Neural-network predictions (not first-principles results).

1. 89SiO₂–11MgO glass (mol%): an ML model of a learned potential density (d) 2.24 g/cm^3
2. amorphous Se49La34Sc10Sr7 oxide: an ML model of a learned potential density (d) 4.63 g/cm^3